Estimated by a model fitted to DFT

Task: estimate the ML-predicted r2SCAN+rVV10 result for a C15 YRh2(100)/orthorhombic Cd2GeAs4(001) junction (remark: this method failed a lab check: work of separation).
Answer: work of separation per unit area 2.69 J m⁻²

Task: estimate the ML-predicted r2SCAN+rVV10 result for a hexagonal Nb4AlC3(0001)/hexagonal BeO(0001)A junction (remark: this method failed a lab check: work of separation).
Answer: work of separation per unit area 2.74 J m⁻²

Task: estimate the ML-predicted r2SCAN+rVV10 result for a rhombohedral LaAlO3(10-14)/monoclinic Lu2WO6(001) junction.
Answer: work of separation per unit area 2.5 J m⁻²

Task: estimate the ML-predicted r2SCAN+rVV10 result for R-3m CsICl2(01-12) on P21/m V2O5(001).
Answer: work of separation per unit area 0.29 J m⁻²